Estimated by a model fitted to DFT

{"formula": "4H-SiC", "sg": "P63mc", "case": "Cl on Si's site next to interstitial Mn", "xc": "estimated HSE", "pairing energy (positive = bound) for Cl_Si (q = +1) + Mn_i (q = 0) → (Cl_Si–Mn_i) (q = +1) [eV]": 1.91}
{"formula": "alpha-quartz SiO2", "sg": "P3221", "case": "Na on Si's site next to interstitial Fe", "xc": "estimated HSE", "remark": "shallow levels aren't counted", "trap depth Ec − Et (2-/3-) [eV]": 0.8}
{"formula": "bixbyite indium sesquioxide", "case": "Al_In–Ca_In complex", "xc": "estimated HSE", "pairing energy (positive = bound) for neutral defects [eV]": 0.44}
{"formula": "molybdenite (molybdenum(IV) sulfide)", "sg": "P6_3/mmc", "case": "Ti_Mo–W_Mo complex", "xc": "ML-predicted HSE", "remark": "shallow levels aren't counted", "trap depth Ec − Et (-/2-) [eV]": 0.78}
{"formula": "ferroelectric orthorhombic hafnium dioxide", "case": "W_Hf–Ni_i complex", "xc": "ML-predicted HSE", "pairing energy (positive = bound) for W_Hf (q = +2) + Ni_i (q = +1) → (W_Hf–Ni_i) (q = +3) [eV]": 0}
{"formula": "ordered Hf0.5Zr0.5O2", "sg": "Pc", "case": "migration of the Cr interstitial, ordered ferroelectric, charge state +3", "xc": "estimated r²SCAN", "migration barrier [eV]": 2.73}
{"formula": "α-quartz germanium oxide", "sg": "P3_121", "case": "B_Ge–S_O complex", "xc": "ML-predicted HSE", "remark": "shallow levels aren't counted", "trap depth Ec − Et (+/0) [eV]": 3.06}
{"formula": "elemental silicon", "case": "Sc_Si–C_i complex", "xc": "estimated HSE", "remark": "shallow levels aren't counted", "trap level Et − Ev (+/0) [eV]": 0.26}
{"formula": "A-lanthanum(III) oxide", "case": "B_La–Li_i complex", "xc": "ML-estimated HSE", "remark": "shallow levels aren't counted", "trap level Et − Ev (3+/2+) [eV]": 0.34}
{"formula": "corundum (aluminium oxide)", "case": "Br_O–V_O complex", "xc": "ML-estimated HSE", "remark": "shallow levels aren't counted", "trap level Et − Ev (+/0) [eV]": 6.75}
{"formula": "gallium mononitride", "case": "F_N–Sn_Ga complex", "xc": "ML-predicted HSE", "pairing energy (positive = bound) for Fermi energy at the conduction band edge [eV]": 1.11}
{"formula": "beta-gallia", "case": "substitutional Hf on the Ga site adjacent to interstitial vanadium", "xc": "surrogate HSE", "pairing energy (positive = bound) for Fermi level at the host's own trapped hole's level [eV]": -1.17}
{"formula": "aluminium nitride", "case": "Fe_Al–N_i complex", "xc": "estimated HSE", "remark": "shallow levels aren't counted", "trap depth Ec − Et (0/-) [eV]": 2.71}
{"formula": "diamond-cubic Ge", "sg": "Fd-3m", "case": "Te on Ge's site next to interstitial Cr", "xc": "estimated HSE", "remark": "shallow levels aren't counted", "trap depth Ec − Et (2+/+) [eV]": 0.14}
{"formula": "zinc monoxide", "case": "Na_Zn–Cl_i complex", "xc": "ML-predicted HSE", "pairing energy (positive = bound) for Na_Zn (q = -1) + Cl_i (q = +1) → (Na_Zn–Cl_i) (q = 0) [eV]": 0.92}
{"formula": "rutile tin(IV) oxide", "sg": "P4_2/mnm", "case": "Zn_Sn–Li_i complex", "xc": "surrogate HSE", "pairing energy (positive = bound) for neutral defects [eV]": 2.9}